Estimates from a network trained on simulations for possibly hypothetical materials (not calculations).

formula & method & remark & barrier height ΦBn [eV] \\
\hline
monolayer BiOCl on ZrC(100) & ML-r2SCAN+rVV10 with HSE06 band edges & this method failed a lab check & -0.35 \\
monolayer MoSSe (Se side down)/Nb(110) & ML-r2SCAN+rVV10 with HSE06 band edges & this method failed a lab check & 0.88 \\
monolayer Bi2Se3 on TiC(100) & ML-r2SCAN+rVV10 with HSE06 band edges & this method failed a lab check & -0.68 \\
monolayer GaSe/TiN(100) & ML-r2SCAN+rVV10 with HSE06 band edges & this method failed a lab check & 0.26 \\